Crystal, Symmetry, System, Functional, Remark, Result
1L phosphorene on a NiAl(110) electrode, -, -, ML-r2SCAN+rVV10, -, unrelaxed work of separation W_sep 1.5 J/m2
Cd(0001)/Mo-terminated Mo3Si(001), -, -, ML-r2SCAN+rVV10, this method failed a lab check, work of separation W_sep 2.2 J/m2
trigonal cesium lutetium chromium oxide CsLuCr2O8, P-3m1, -, ML-DFT (r2SCAN), -, ε_inf 3.1
MgZnS2, P-4m2, "neutral S vacancy, S-rich", ML-r2SCAN+rVV10, -, defect formation energy 4.4 eV
1L PtS2 on a Ru(10-11) electrode, -, -, ML-r2SCAN+rVV10 with HSE06 band edges, this method failed a lab check, Schottky barrier to the conduction band 1.4 eV
monoclinic TbAl10Fe7Cu3 intermetallic, C2/m, -, ML-DFT (r2SCAN), -, average linear thermal expansion coefficient at 300 K 11 ppm/°C
orthorhombic ScPtO4H, Amm2, -, ML-DFT (r2SCAN), -, effective mass (holes) 1.8 m₀
(012) monoclinic strontium cadmium fluoride SrCdF4 surface, P21/c, -, ML-DFT (r2SCAN), -, γ_surf 0.5 J/m2
hexagonal Y8NiIn3 intermetallic, P63mc, -, ML-DFT (r2SCAN), -, plasma frequency 1.0 eV
trigonal tantalum boride Ta23B17, P-3, -, "ML-r2SCAN, quasi-harmonic to first order", -, direction-averaged linear expansion coefficient αL(300 K) computed with the r2SCAN functional 5 ppm/°C
a-Al39Ni37W24, -, -, ML-DFT (r2SCAN), a learned potential made the glass, formation energy -0.1 eV/atom
orthorhombic Sr4Ag intermetallic, Fdd2, -, "ML-r2SCAN, quasi-harmonic to first order", -, direction-averaged linear expansion coefficient αL(300 K) computed with the r2SCAN functional 19 ppm/°C
Rh6AuSn, Pmm2, -, ML-r2SCAN+rVV10, -, elastic shear modulus 81 GPa
CoSc on a-SiO2, -, -, ML-DFT (r2SCAN), a learned potential made the glass; this method failed a lab check, effective work function 3.3 eV
Hf2PtCu3, P4mm, -, ML-DFT (r2SCAN), -, predicted Eg 0.0 eV
cubic PbSe(110)/zircon-type TaBO4(100) heterojunction, -, -, ML-r2SCAN+rVV10 with HSE06 band edges, -, valence band offset of PbSe with respect to TaBO4 3.6 eV